Surrogate-model predictions

We ran ML-predicted r2SCAN+rVV10 on I4/mmm TiH2(112) on P-62m Pd2Ge(11-21) and found that its work of separation is 2.26 J m-2. When orthorhombic SRO(100)/hexagonal titanium diboride (0001) is calculated with ML-predicted r2SCAN+rVV10, the work of separation is 4.17 J m-2. When tetragonal tin(110)/rhombohedral antimony(01-15) is calculated with ML-predicted r2SCAN+rVV10, the work of separation is 0.75 J m-2. When I4/mmm ZrH2(101) on P-421m BaTe3(100) is calculated with ML-predicted r2SCAN+rVV10 (remark: this method failed a lab check: work of separation), the work of separation is 1.6 J m-2. We ran ML-predicted r2SCAN+rVV10 on rhombohedral copper indium oxide (01-12)/hexagonal gallium nitride (10-10) and found that its work of separation is 1.45 J m-2. When CrB-type tantalum monoboride (111)/cubic Cu<sub>3</sub>VS<sub>4</sub>(110) is calculated with ML-predicted r2SCAN+rVV10 (remark: this method failed a lab check: work of separation), the work of separation is 1.82 J m-2. We ran ML-predicted r2SCAN+rVV10 on cubic iridium(111)/CaCu5-type ThIr<sub>5</sub>(0001) and found that its work of separation is 5.48 J m-2. When tetragonal lutetium phosphate (100)/cubic potassium bromide (110) is calculated with ML-predicted r2SCAN+rVV10, the work of separation is 0.46 J m-2. When B20 PdGa(100)/bcc tungsten(100) is calculated with ML-predicted r2SCAN+rVV10, the work of separation is 4.02 J m-2. When Pmmn CuTe(001) on R-3m AgScO2(01-12) is calculated with ML-predicted r2SCAN+rVV10 (remark: this method failed a lab check: work of separation), the work of separation is 0.38 J m-2. When tetragonal dimolybdenum boride (101)/orthorhombic scandium monogermanide (111) is calculated with ML-predicted r2SCAN+rVV10, the work of separation is 3.24 J m-2. When hcp osmium(0001)/hexagonal LiPd(0001) is calculated with ML-predicted r2SCAN+rVV10, the work of separation is 4.06 J m-2. We ran ML-predicted r2SCAN+rVV10 on WC-type zirconium monotelluride (11-20)/antifluorite lithium oxide (111) (remark: this method failed a lab check: work of separation) and found that its work of separation is 0.55 J m-2. We ran ML-predicted r2SCAN+rVV10 on hexagonal niobium nitride (10-11)/rhombohedral sodium lutetium sulfide (0001) (remark: this method failed a lab check: work of separation) and found that its work of separation is 0.76 J m-2. When tetragonal PaAs<sub>2</sub>(001)/orthorhombic antimony selenide (100) is calculated with ML-predicted r2SCAN+rVV10 (remark: this method failed a lab check: work of separation), the work of separation is 0.54 J m-2. When tantalum nitride (10-10) [P-6m2]/tetragonal MnPd(110) is calculated with ML-predicted r2SCAN+rVV10, the work of separation is 2.37 J m-2. When P-3m1 TiSe2(0001) on Pnma Ni2Ge(100) is calculated with ML-predicted r2SCAN+rVV10, the work of separation is 1.05 J m-2. We ran ML-predicted r2SCAN+rVV10 on hexagonal strontium(0001)/tetragonal Pt<sub>3</sub>Ge(101) and found that its work of separation is 2.73 J m-2. We ran ML-predicted r2SCAN+rVV10 on Pm-3m VRh3(111) on R3m MoS2(0001) (remark: this method failed a lab check: work of separation) and found that its work of separation is 1.77 J m-2. When Li(110) on V-ended V3Si(001) (A15 structure) is calculated with ML-predicted r2SCAN+rVV10 (remark: this method has passed no lab check, and failed one on pairs that react), the work of separation is 1.97 J m-2. When hexagonal cadmium sulfide (0001)B/trigonal lanthanum oxysulfide (0001) is calculated with ML-predicted r2SCAN+rVV10, the work of separation is 0.78 J m-2. We ran ML-predicted r2SCAN+rVV10 on tetragonal NbPd<sub>3</sub>(112)/orthorhombic SrCaSi(001) (remark: this method failed a lab check: work of separation) and found that its work of separation is 2.22 J m-2. When Fm-3m Rh2P(110) on Pnnm CrB4(100) is calculated with ML-predicted r2SCAN+rVV10, the work of separation is 3.65 J m-2. When P42/nmc HfO2(001) on C2/m Sb2AsS2(20-1) is calculated with ML-predicted r2SCAN+rVV10, the work of separation is 0.43 J m-2. When cubic carbon(100)/monoclinic indium germanate (010) is calculated with ML-predicted r2SCAN+rVV10, the work of separation is 0.9 J m-2. When Pm-3m Ba3SnO(100) on Fm-3m Al(111) is calculated with ML-predicted r2SCAN+rVV10, the work of separation is 1.35 J m-2. When titanium(0001) on niobium nitride (001) is calculated with ML-predicted r2SCAN+rVV10 (remark: this method has passed no lab check, and failed one on pairs that react), the work of separation is 3.61 J m-2. When β-Mo<sub>2</sub>N(101)/monoclinic hafnium tritelluride (001) is calculated with ML-predicted r2SCAN+rVV10, the work of separation is 2.13 J m-2. We ran ML-predicted r2SCAN+rVV10 on hexagonal Nb<sub>5</sub>N<sub>6</sub>(0001)/fcc aluminum(100) and found that its work of separation is 2 J m-2. When antifluorite beryllium carbide (111)/tetragonal silver gallium selenide (103) is calculated with ML-predicted r2SCAN+rVV10, the work of separation is 0.6 J m-2. We ran ML-predicted r2SCAN+rVV10 on rhombohedral gallium oxide (0001)/rhombohedral rubidium iodate (11-20) and found that its work of separation is 0.81 J m-2. When Im-3m W(100) on I-4 BAsO4(100) is calculated with ML-predicted r2SCAN+rVV10 (remark: this method failed a lab check: work of separation), the work of separation is 3.24 J m-2.